Learned estimates of DFT results for materials that may not exist

Zn2NiBe2Ga (space group R-3m) / ML-r²SCAN / μ_0M_s 0.028 T